Surrogate-model predictions for materials that may not exist (not simulated directly):

We ran ML-HSE06 on trigonal Sc$_8$SnSe$_4$S$_3$ [P3m1] and found that its estimated electronic band gap is 0.00 eV.
We ran ML-HSE06 on monoclinic AgCdBr$_3$ [P2$_1$] and found that its estimated electronic band gap is 3.05 eV.
When Pb7Ti4Sn3O21 [R3] is calculated with ML-DD-r2SCANH with spin-orbit coupling, the estimated electronic band gap is 3.77 eV.
When Mg3TlZnCd2AgTe8 [P-1] is calculated with ML-HSE06, the estimated electronic band gap is 1.26 eV.
We ran ML-HSE06 on monoclinic LiTlCoO$_2$ [C2/m] and found that its estimated electronic band gap is 1.93 eV.
When triclinic ordered AgIn$_{0.5}$Ga$_{0.5}$S$_{1.5}$Se$_{0.5}$ [P1] is calculated with ML-HSE06, the estimated electronic band gap is 1.74 eV.
We ran ML-HSE06 on cubic Sr$_3$GaGe$_5$S$_4$O$_{12}$ [Pm$\bar{3}$m] and found that its estimated electronic band gap is 0.00 eV.
When AgAlNpS4 [Imma] is calculated with ML-HSE06, the estimated electronic band gap is 1.92 eV.